1. Ta2IrB2 (space group Pm), (110) surface: ML-RPBE H adsorption energy (RPBE) -0.79 eV
2. Co2Ni (space group P4/mmm, no. 123), (110) face: an ML model of the study of adsorption in HSE06 (starting from r2SCAN's structures) E_ad of H using HSE06 -0.62 eV
3. Rh4Hf3Ba2 (space group C2/m, no. 12), (101) face: an ML model of the study of adsorption in HSE06 (starting from r2SCAN's structures) E_ad of O using HSE06 -2.41 eV
4. PbPd5Si (space group P4/mmm, no. 123), (001) face: an ML model of the study of adsorption in HSE06+D4 (starting from r2SCAN+rVV10's structures) ΔE_O* (HSE06+D4) 1.26 eV
5. Sc3Hf21B8N16 (space group Pmm2, no. 25), (010) face: ML-RPBE H adsorption energy (RPBE) -0.53 eV
6. barium tellurite (space group Pnma, no. 62), (100) face: ML-RPBE Cl adsorption energy (RPBE) 0.57 eV
7. Ni4Hf2SiP3 (space group P4mm, no. 99), (103) face: ML-r2SCAN r²SCAN adsorption energy of S -2.22 eV
8. GaS2 (space group Pa-3, no. 205), (100) face: an ML model of the study of adsorption in HSE06+D4 (starting from r2SCAN's structures) CO adsorption energy (HSE06+D4) -0.42 eV
9. ZnAlNb3 (space group P213, no. 198), (210) face: ML-r2SCAN r²SCAN adsorption energy of O -2.68 eV
10. nickel monoiodide (space group Cmcm, no. 63), (111) face: ML-RPBE energy of adsorption of CO (GGA-RPBE) -0.70 eV
11. NdAl2Sn2 (space group C2/m), (40-1) surface: an ML model of the study of adsorption in HSE06 (starting from r2SCAN's structures) HSE06 adsorption energy of OH -1.24 eV
12. Ga12Rh7Ba2 (space group P-3, no. 147), (3-2-11) face: an ML model of the study of adsorption in HSE06+D4 (starting from r2SCAN's structures) OH adsorption energy (HSE06+D4) -1.02 eV
13. Sc4SbTe3 (space group P-3m1, no. 164), (11-20) face: ML-RPBE O adsorption energy (RPBE) -2.44 eV
14. LuMoC2 (space group R-3m), (0001) surface: an ML model of the study of adsorption in HSE06+D4 (starting from r2SCAN's structures) ΔE_H* (HSE06+D4) -1.18 eV
15. IrBa2O5 (space group Pnma, no. 62), (001) face: ML-RPBE energy of adsorption of CH3 (GGA-RPBE) 0.69 eV
16. Ni7MgK6O16 (space group P-1, no. 2), (115) face: ML-RPBE H adsorption energy (RPBE) -1.58 eV
17. As3P2Se2 (space group R-3m, no. 166), (0001) face: ML-RPBE energy of adsorption of COOH (GGA-RPBE) 0.34 eV
18. BAl3As4 (space group I-42m, no. 121), (102) face: ML-RPBE H adsorption energy (RPBE) 0.20 eV
19. AcCs6O8 (space group R-3), (11-20) surface: ML-RPBE C adsorption energy (RPBE) 2.82 eV
20. MgHgS2 (space group R-3m), (01-12) surface: ML-RPBE H adsorption energy (RPBE) 0.87 eV
21. Mo2Hf4C5 (space group C2/m, no. 12), (131) face: ML-BEEF-vdW, on RPBE's structures ΔE_CO* (BEEF-vdW) -1.89 eV
22. C29H4 (space group P-3m1), (01-12) surface: ML-RPBE H adsorption energy (RPBE) -0.91 eV
23. Sc3SiTe2 (space group R-3m, no. 166), (02-21) face: ML-RPBE energy of adsorption of OH (GGA-RPBE) -1.49 eV
24. FeNi2GeSe4 (space group I-42m, no. 121), (001) face: ML-RPBE energy of adsorption of CO (GGA-RPBE) -0.61 eV